ML estimates for materials that may not exist (not first-principles results)

With ML-DD-RSH-CAM, we obtain for Sr_Ag in orthorhombic Ag7K7Mn2S8Se (space group Pnma) (remark: further charges may be stable) a (1-/0) defect level above the top of the valence band of 2.9 eV.

With ML-HSE06, we obtain for C_O in orthorhombic BrO4Y3 (space group Cmcm) (remark: further charges may be stable) a (1-/0) defect level above the top of the valence band of 3.5 eV.

With ML-HSE06, we obtain for C vacancy in C16H11FO4 (space group P-1) (remark: further charges may be stable) a (1-/0) defect level above the top of the valence band of 3.1 eV.

With ML-r2SCAN with HSE06 band edges, we obtain for Be on H's site in C12H7N2O7Pr (space group Cc) (remark: further charges may be stable; 4f levels left out) a (1-/0) defect level above the top of the valence band of 2.1 eV.